Surrogate-model predictions

We ran surrogate HSE06 on a complex of interstitial Cu and an extra, interstitial H atom in baddeleyite-type HfO2 and found that its energy gain upon Cu_i(+1) + H_i(+1) → Cu_i–H_i(+2) is 0.02 eV.